- amorphous Si94Zr6 oxynitride with 18% N: ML-r2SCAN meta-GGA (remark: a learned potential made the glass) static k value 5.05